Machine-learning estimates, not calculations

monoclinic HfO2 (P21/c), W occupying one Hf site paired with one W atom in place of a host Hf atom at nearest-neighbour distance by ML-HSE06 -> binding energy (positive if they attract) (W_Hf(0) + W_Hf(0) → W_Hf–W_Hf(0)) 0.17 eV